crystal, method, remark, work of separation [J/m^2]
CuAu(101) on BaO-ended BaZrO3(001) (cubic perovskite structure), ML-r2SCAN+rVV10, this method failed a lab check, 0.80